Estimates only: a machine-learned model predicted what each named method would give, and no value below is a calculation or measurement. Some random noise has been added.

The total neutral-cluster binding energy for a vacancy decorated with two B and two Te on adjacent substitutional sites in Si (Fd-3m), according to ML-predicted HSE06, is 7.53 eV.
ML-predicted HSE06 predicts the pairwise binding energy for one W atom in an interstitial position with an extra C atom between lattice sites as its nearest neighbour in In2O3 (Ia-3) (remark: all defects neutral) to be about 2.2 eV.
According to ML-predicted HSE06, the neutral complex binding energy for Sn substituting for Ge next to Mg on the Ge sublattice in quartz-type GeO2 equals 0.7 eV.
The work of adhesion (energy per area to part the interface into relaxed surfaces, leaving the impurity where the energy is lower) for the Ti(0001)/ScN(001) (rock salt structure) junction incorporating 0.40 ML of B (remark: not checked against measurements), according to ML-predicted r2SCAN, is 2.7 J/m2.
Result for the Mn interstitial and a single F atom replacing As in adjacent positions in the BAs lattice, ML-predicted HSE06 level, binding energy (neutral pair relative to its separate neutral parts, positive if bound): about 2.42 eV.
